Surrogate-model predictions for known or invented materials (not calculations).

Task: estimate the ML-r2SCAN+rVV10 result for non-crystalline Ge34Sb7Se59 (remark: a learned potential made the glass).
Answer: density 4.6 g cm⁻³

Task: estimate the ML-r2SCAN+rVV10 result for non-crystalline As10Se48S42 (remark: a learned potential made the glass).
Answer: density 3.3 g cm⁻³

Q: What does ML-r2SCAN+rVV10 give for non-crystalline (SnO2)0.68(SiO2)0.32 (remark: a learned potential made the glass)?
A: The density is 5.1 g cm⁻³.

Task: estimate the ML-r2SCAN+rVV10 result for non-crystalline (Y2O3)0.253(CaO)0.452(B2O3)0.116(SiO2)0.178 (remark: a learned potential made the glass).
Answer: density 3.8 g cm⁻³

Q: What does ML-r2SCAN+rVV10 give for non-crystalline (ZnO)0.787(Ga2O3)0.093(SnO2)0.12 (remark: a learned potential made the glass)?
A: The density is 5.7 g cm⁻³.

Q: What does ML-r2SCAN+rVV10 give for non-crystalline (ZrO2)0.837(Sc2O3)0.163 (remark: a learned potential made the glass)?
A: The density is 5.1 g cm⁻³.

Task: estimate the ML-r2SCAN+rVV10 result for non-crystalline (GeO2)0.832(Al2O3)0.081(SrO)0.086 (remark: a learned potential made the glass).
Answer: density 3.9 g cm⁻³

Task: estimate the ML-r2SCAN+rVV10 result for non-crystalline Si0.68Ca0.23Nb0.09O0.965N0.567 (remark: a learned potential made the glass).
Answer: density 3.0 g cm⁻³

Q: What does ML-r²SCAN give for amorphous Ni69Ta25Co3W3 (remark: a learned potential made the glass)?
A: The density is 12.4 g cm⁻³.

Q: What does ML-r2SCAN+rVV10 give for non-crystalline (SiO2)0.71(MgO)0.29 (remark: a learned potential made the glass)?
A: The density is 2.5 g cm⁻³.

Task: estimate the ML-r2SCAN+rVV10 result for non-crystalline (ZrO2)0.632(HfO2)0.316(Al2O3)0.053 (remark: a learned potential made the glass).
Answer: density 6.6 g cm⁻³

Task: estimate the ML-r2SCAN+rVV10 result for amorphous Al85Ni15 oxide (remark: a learned potential made the glass).
Answer: density 3.4 g cm⁻³